Estimated by a model fitted to DFT

According to ML-predicted r²SCAN+rVV10, P6/mmm YCo5(0001) on Im-3m Mo(111) has an interfacial work of separation of 4.6 J m-2.
At the ML-predicted r²SCAN+rVV10 level, a tetragonal TiAl(110)/tetragonal In(101) junction shows an interfacial work of separation of 2 J m-2.